SIr2B2 (#26) by ML-r2SCAN+rVV10 → estimated band gap 0.00 eV
Zr3In21Ga5Co15O7 (#146) by ML-r²SCAN → estimated band gap 0.00 eV
Ca2Ag2Te3 (C2/m), (10-1) surface by ML-r2SCAN+rVV10 → ionisation energy 4.74 eV
aluminum containing dissolved zinc at 400 kelvin by ML-r²SCAN → grain boundary segregation free energy -0.16 eV
CdTe/Hg0.6875Mg0.3125Te on CdTe(110) by ML-HSE06 with spin–orbit coupling (remark: this method failed a lab check) → valence band offset (CdTe relative to Hg0.6875Mg0.3125Te) -0.16 eV
Hf3Ti2Nb5Bi15O45 (P21), Hf migration by the vacancy mechanism, charge: 2, path: the easiest by ML-r2SCAN on a learned potential's paths → activation energy for migration 3.18 eV
Pa2CS (#194), C/S site exchange, charge: 0 by ML-r²SCAN → antisite pair formation energy (nearby sites) 2.09 eV
P2H6O2 (#19) by ML-r2SCAN+rVV10 → m_e* 1.07 mₑ
LaPd5 on a c-BN(110) substrate by ML-r2SCAN with HSE06 band edges (remark: this method failed a lab check) → electron Schottky barrier 2.39 eV
a-SiTaOxNy (Si:Ta = 54:46, O:N = 89:11) by ML-r2SCAN+rVV10 (remark: a learned potential made the glass) → gravimetric density 4.99 g/cm³
a-SiCaAlOxNy (Si:Ca:Al = 82:15:3, O:N = 58:42) by ML-r²SCAN (remark: a learned potential made the glass) → static dielectric constant ε_0 7.50
a-TaSiOxNy (Ta:Si = 62:38, O:N = 86:14) by ML-r²SCAN (remark: a learned potential made the glass) → estimated bandgap with tail states 2.92 eV
NaSbS3 (#148) by ML-r²SCAN → average LTC at 300 K excluding isotope scattering, from r2SCAN Boltzmann transport calculations 3.07 W m⁻¹ K⁻¹
HfTi4Ni3N4 (P4/nmm) by ML-GGA-PBEsol → estimated band gap 0.00 eV
Cr2TeS4 (#87), neutral Cr vacancy, chromium chemical potential at its upper limit by ML-r2SCAN+rVV10 → energy of formation 3.93 eV
Pd on an O-terminated diamond(111) substrate by ML-r²SCAN → interfacial energy γ -0.47 J/m2